Estimates, from a fitted model

For each compound: ML-estimated bulk modulus [GPa]; ML-estimated highest Raman-active frequency [cm⁻¹]; ML-estimated thermal conductivity [W m⁻¹ K⁻¹]
Sr2MgO4, 100, 640, 2.39
tetragonal Sr3Hg2Se5 (I-4m2, tetragonal), 41, 194, 0.60
TlCoF3, 77, 400, 2.07
PtCo4Zr, 200, 309, 15.9
Lu0.04Ce0.96Ga2, 73, 228, 8.6
Cu2.43Fe0.3995Mg0.0705Ca0.12Al1.98Ge3O12, 170, 865, 5.2
NiCa2Sr2Se2O2, 59, 489, 1.98
Pd2K7Cl3O16, 25, 1040, 1.18
MgCoZr, 90, 304, 11.8
NaK2P5H10O19, 27, 2504, 1.13
ReZrGe, 200, 269, 9.0
Zr3Tb2O9, 160, 793, 2.16
Ba0.92Fe2.4Mn1.6Al12.04, 90, 402, 5.2
HAu, 59, 969, 10.5
diholmium tritelluride, 44, 157, 1.36
BaTi4Cu3O12, 180, 743, 2.91